Neural-network predictions.

1. tetragonal Sr2ZnMoO6 (I4/m), hydrogen interstitial, at the allowed chemical potentials that minimize its formation energy: ML-r²SCAN with HSE06 band edges (remark: further charges may be stable) formation energy with Fermi level in mid gap 0.02 eV
2. Bi4CaO7 (Pmn21): ML-r2SCAN electronic permittivity by r2SCAN 5.08
3. monoclinic Na3PbF7 (Cm): ML-r2SCAN estimated band gap 3.59 eV
4. Ga6Al7As13 (R3): ML-r²SCAN+rVV10 bulk modulus 75 GPa
5. a-Al2O3-P2O5-SiO2 (molar ratio 31.8:23.3:45): ML-r²SCAN+rVV10 (remark: a learned potential made the glass) Young's modulus 71 GPa
6. hexagonal CaRhGe (P-62m): ML-r2SCAN estimated band gap 0.00 eV
7. a-WO3-La2O3-Al2O3 (molar ratio 85.7:8:6.3): ML-r²SCAN+rVV10 (remark: a learned potential made the glass) formation energy -2.51 eV/atom
8. orthorhombic BaNiZn (Pnma), Zn_Ni + Ni_Zn antisite pair, charge: 0: ML-r2SCAN energy to exchange two nearby atoms 0.47 eV